# Machine-learning estimates for possibly hypothetical materials (not simulated directly)

La4Zr3O12 (#1)
functional: ML-DFT-r2SCAN
static dielectric constant: 27.7

SnGe2Te6 (#63)
functional: ML-DFT-HSE06
electronic permittivity: 13.8